Surrogate-model predictions

[estimated r2SCAN] HfO2, substitutional Te on the O sublattice diffusing with a O vacancy carrying total charge 0, polar orthorhombic: long-range migration barrier = 3.1 eV